Surrogate-model predictions

estimated r²SCAN+rVV10 gives Cu3TaS4(110) (P-43m) deposited on GaSb(110) (F-43m) a work of interfacial separation of 0.65 J m⁻².
estimated r²SCAN+rVV10 gives Sr(001) on SrSnO3(001) (orthorhombic perovskite structure) (remark: this method failed a lab check: a work of adhesion's change between two substrates) a work of separation (WoS) of 2.4 J m⁻².
estimated r²SCAN+rVV10 predicts that Pd(111) (Fm-3m) deposited on Ir3Ge7(110) (Im-3m) has a work of interfacial separation of 3.51 J m⁻².
estimated r²SCAN+rVV10 gives Ru2B3(10-11) (P63/mmc) deposited on NiGe(001) (Pnma) a work of interfacial separation of 3.01 J m⁻².
estimated r²SCAN+rVV10 predicts that Pm-3m Pd3Sn(111) on I4/mcm Zr2Si(001) has a work of interfacial separation of 3.63 J m⁻².
estimated r²SCAN+rVV10 predicts that Ti2AlN(0001) (P63/mmc) deposited on Ba2PbO4(001) (I4/mmm) (remark: this method failed a lab check: work of separation) has a work of interfacial separation of 4.37 J m⁻².
estimated r²SCAN+rVV10 predicts that As(0001) (R-3m) deposited on Pd2Si(0001) (P-62m) has a work of interfacial separation of 1.51 J m⁻².
estimated r²SCAN+rVV10 predicts that HfO2(001) (P42/nmc) deposited on ZnS(100) (F-43m) has a work of interfacial separation of 0.41 J m⁻².
estimated r²SCAN+rVV10 predicts that P63/mmc Mo2GaC(0001) on F-43m TbNiSb(110) (remark: this method failed a lab check: work of separation) has a work of interfacial separation of 3.28 J m⁻².
estimated r²SCAN+rVV10 gives YScO3(001) (Pnma) deposited on ZnAl2O4(110) (Fd-3m) a work of interfacial separation of 2.82 J m⁻².
estimated r²SCAN+rVV10 predicts that MoO2(001) (P42/mnm) deposited on Pt(100) (Fm-3m) has a work of interfacial separation of 2.17 J m⁻².
estimated r²SCAN+rVV10 gives Cd(0001) on top of MgO(001) (remark: this method failed a lab check: a work of adhesion's change between two substrates) a work of separation (WoS) of 0.45 J m⁻².
estimated r²SCAN+rVV10 predicts that Pt(110) (Fm-3m) deposited on CoSi2(110) (Fm-3m) has a work of interfacial separation of 4.8 J m⁻².
estimated r²SCAN+rVV10 predicts that Ir2P(100) (Fm-3m) deposited on WC(11-20) (P-6m2) has a work of interfacial separation of 5.95 J m⁻².
estimated r²SCAN+rVV10 predicts that CaI2(0001) (P-3m1) deposited on WO3(001) (P4/nmm) has a work of interfacial separation of 0.17 J m⁻².
estimated r²SCAN+rVV10 gives CaP(10-10) (P-62m) deposited on KBr(100) (Fm-3m) a work of interfacial separation of 0.63 J m⁻².